## LaMgGa6 in P4/mmm
ML-r²SCAN results
vF,rms: 9 ×10⁵ m/s

## Ca3Mg2Ga10Pt8 in P3m1
ML-r²SCAN results
vF,rms: 6.5 ×10⁵ m/s

## SrYAs2 in Imm2
ML-r²SCAN results
vF,rms: 4.0 ×10⁵ m/s

## YCoGa4 in Pmma
ML-r²SCAN results
vF,rms: 3.9 ×10⁵ m/s